## monolayer α-In2Se3 (tetrahedral In down) on PdBi2
ML-r2SCAN+rVV10 with HSE06 band edges results
remark: this method failed a lab check
barrier height ΦBn: 0.13 eV

## MoSSe monolayer (S side down)/PtTe interface
ML-r2SCAN+rVV10 with HSE06 band edges results
remark: this method failed a lab check
barrier height ΦBn: 0.55 eV

## MoSSe monolayer (Se side down)/TaN(100) interface
ML-r2SCAN+rVV10 with HSE06 band edges results
remark: this method failed a lab check
barrier height ΦBn: 0.45 eV

## WSSe monolayer (S side down)/Au(100) interface
ML-r2SCAN+rVV10 with HSE06 band edges results
remark: this method failed a lab check
barrier height ΦBn: 0.66 eV

## WSe2 monolayer/Ag(110) interface
ML-r2SCAN+rVV10 with HSE06 band edges results
remark: this method failed a lab check
barrier height ΦBn: 0.49 eV

## monolayer ZrS2 on Rh(111)
ML-r2SCAN+rVV10 with HSE06 band edges results
remark: this method failed a lab check
barrier height ΦBn: 0.64 eV

## α-In2Se3 monolayer (octahedral In down)/Td-WTe2 interface
ML-r2SCAN+rVV10 with HSE06 band edges results
remark: this method failed a lab check
barrier height ΦBn: -0.20 eV

## SnSe monolayer/RuO2(110) interface
ML-r2SCAN+rVV10 with HSE06 band edges results
remark: this method failed a lab check
barrier height ΦBn: 0.99 eV

## WS2 monolayer/NiTe2 interface
ML-r2SCAN+rVV10 with HSE06 band edges results
remark: this method failed a lab check
barrier height ΦBn: 0.84 eV

## PdS2 monolayer/Tl(10-10) interface
ML-r2SCAN+rVV10 with HSE06 band edges results
remark: this method failed a lab check
barrier height ΦBn: 0.43 eV

## monolayer ZrSe2 on In(101)
ML-r2SCAN+rVV10 with HSE06 band edges results
remark: this method failed a lab check
barrier height ΦBn: 0.21 eV

## GeS monolayer/ZrTe2 interface
ML-r2SCAN+rVV10 with HSE06 band edges results
remark: this method failed a lab check
barrier height ΦBn: 1.81 eV

## PbI2 monolayer/Au(111) interface
ML-r2SCAN+rVV10 with HSE06 band edges results
remark: this method failed a lab check
barrier height ΦBn: 0.28 eV

## Bi2Se3 monolayer/Rh(111) interface
ML-r2SCAN+rVV10 with HSE06 band edges results
remark: this method failed a lab check
barrier height ΦBn: -0.66 eV

## monolayer PbI2 on Rh(100)
ML-r2SCAN+rVV10 with HSE06 band edges results
remark: this method failed a lab check
barrier height ΦBn: 1.19 eV

## phosphorene monolayer/Os(0001) interface
ML-r2SCAN+rVV10 with HSE06 band edges results
remark: this method failed a lab check
barrier height ΦBn: 0.45 eV

## monolayer WSi2N4 on Ga(010)
ML-r2SCAN+rVV10 with HSE06 band edges results
remark: this method failed a lab check
barrier height ΦBn: 1.43 eV

## BiOI monolayer/NbN(100) interface
ML-r2SCAN+rVV10 with HSE06 band edges results
remark: this method failed a lab check
barrier height ΦBn: -0.77 eV

## BiOI monolayer/Os(0001) interface
ML-r2SCAN+rVV10 with HSE06 band edges results
remark: this method failed a lab check
barrier height ΦBn: -0.50 eV

## ZrS2 monolayer/NbS2 interface
ML-r2SCAN+rVV10 with HSE06 band edges results
remark: this method failed a lab check
barrier height ΦBn: 1.13 eV

## monolayer ZrS3 on ZrC(100)
ML-r2SCAN+rVV10 with HSE06 band edges results
remark: this method failed a lab check
barrier height ΦBn: 0.02 eV

## TiS3 monolayer/Pt(100) interface
ML-r2SCAN+rVV10 with HSE06 band edges results
remark: this method failed a lab check
barrier height ΦBn: 0.18 eV

## monolayer α-In2Se3 (octahedral In down) on graphite
ML-r2SCAN+rVV10 with HSE06 band edges results
remark: this method failed a lab check
barrier height ΦBn: -0.17 eV

## SnSe2 monolayer/RuO2(110) interface
ML-r2SCAN+rVV10 with HSE06 band edges results
remark: this method failed a lab check
barrier height ΦBn: 0.43 eV

## MoS2 monolayer/Ta2Se interface
ML-r2SCAN+rVV10 with HSE06 band edges results
remark: this method failed a lab check
barrier height ΦBn: 0.15 eV

## TiS3 monolayer/HfN(100) interface
ML-r2SCAN+rVV10 with HSE06 band edges results
remark: this method failed a lab check
barrier height ΦBn: 0.07 eV

## WSSe monolayer (S side down)/TaN(110) interface
ML-r2SCAN+rVV10 with HSE06 band edges results
remark: this method failed a lab check
barrier height ΦBn: 0.46 eV

## Bi2Te3 monolayer/MoSi2(110) interface
ML-r2SCAN+rVV10 with HSE06 band edges results
remark: this method failed a lab check
barrier height ΦBn: -0.73 eV

## GaS monolayer/Zn(10-10) interface
ML-r2SCAN+rVV10 with HSE06 band edges results
remark: this method failed a lab check
barrier height ΦBn: 0.74 eV

## MoSi2N4 monolayer/Re(10-10) interface
ML-r2SCAN+rVV10 with HSE06 band edges results
remark: this method failed a lab check
barrier height ΦBn: 0.23 eV

## GeSe monolayer/Os(10-10) interface
ML-r2SCAN+rVV10 with HSE06 band edges results
remark: this method failed a lab check
barrier height ΦBn: 0.76 eV

## PtS2 monolayer/Rh(111) interface
ML-r2SCAN+rVV10 with HSE06 band edges results
remark: this method failed a lab check
barrier height ΦBn: 1.30 eV